Machine-learning estimates, not calculations

Formula; Case; Method; Complex binding energy for (Fe_Ti–W_Ti) (q = +4) formed from Fe_Ti (q = +1) + W_Ti (q = +2) + h⁺ (isolated defects minus complex) [eV]
rutile (titanium dioxide); substitutional Fe on the Ti site next to substitutional W on the Ti site; ML-estimated DFT-HSE06; -0.17